Surrogate-model predictions for known or invented materials.

chalcopyrite lithium gallium selenide
functional: ML-r²SCAN
electronic permittivity by r2SCAN: 5.32

Mg on 4H-SiC(000-1)
functional: ML-r2SCAN with HSE06 band edges
remark: this method failed a lab check
electron barrier: 1.36 eV

orthorhombic Zr6NbZn (space group Fmmm, orthorhombic)
functional: ML-r²SCAN
predicted band gap: 0.00 eV

trigonal Ca2Mg(CO3)3 (space group P3, trigonal)
functional: ML-HSE
predicted band gap: 7.12 eV